Values estimated by a neural network for real and hypothetical materials:

We ran ML-RPBE on the tetragonal TiNbAl$_5$Si (101) surface (P4/mmm, No. 123) and found that its DFT-RPBE adsorption energy E$_{ads}$ of O is -1.58 eV.
We ran an ML model of the study of adsorption in HSE06 (starting from r²SCAN's structures) on the cubic Ir$_7$Zn$_6$Ge$_2$ (110) surface (Fd$\bar{3}$m, No. 227) and found that its ΔE_H* (HSE06) is -0.96 eV.